formula & method & remark & result \\
\hline
interface of ZnCdSe (Zn fraction 0.4375) with InAlAs (In fraction 0.125), coherently strained to (001)-oriented InAs & ML-HSE06+SOC & this method failed a lab check & conduction band offset Ec(In0.125Al0.875As) − Ec(Zn0.4375Cd0.5625Se) 0.5 eV \\
interface of InAlAs (In fraction 0.0625) with InGaAs (In fraction 0.5625), coherently strained to (001)-oriented Al0.1875Ga0.8125P & ML-HSE06+SOC & this method failed a lab check & conduction band offset Ec(In0.5625Ga0.4375As) − Ec(In0.0625Al0.9375As) -0.2 eV \\
In0.375Ga0.625As0.0625Sb0.9375/Al0.6875Ga0.3125As0.3125Sb0.6875 on InP(001) & ML-HSE06+SOC & this method failed a lab check & conduction band offset Ec(Al0.6875Ga0.3125As0.3125Sb0.6875) − Ec(In0.375Ga0.625As0.0625Sb0.9375) 0.3 eV \\
interface of ZnSe with AlGaAs (Al fraction 0.4375), coherently strained to (110)-oriented CdSe & ML-HSE06+SOC & this method failed a lab check & conduction band offset Ec(Al0.4375Ga0.5625As) − Ec(ZnSe) 0.1 eV \\
Zn0.1875Mg0.8125Se/Hg0.25Cd0.75S0.375Se0.625 on GaSb(110) & ML-HSE06+SOC & this method failed a lab check & conduction band offset Ec(Hg0.25Cd0.75S0.375Se0.625) − Ec(Zn0.1875Mg0.8125Se) -1.2 eV \\
interface of GaAs with Si0.1875Ge0.71875Sn0.09375, coherently strained to (001)-oriented Si & ML-HSE06+SOC & this method failed a lab check & conduction band offset Ec(Si0.1875Ge0.71875Sn0.09375) − Ec(GaAs) -0.1 eV \\
interface of GaAsSb (Sb fraction 0.75) with InP, coherently strained to (001)-oriented GaAs & ML-HSE06+SOC & this method failed a lab check & conduction band offset Ec(InP) − Ec(GaAs0.25Sb0.75) -0.3 eV \\
interface of InGaAs (In fraction 0.125) with Si, coherently strained to (001)-oriented GaAs & ML-HSE06+SOC & this method failed a lab check & conduction band offset Ec(Si) − Ec(In0.125Ga0.875As) -0.5 eV \\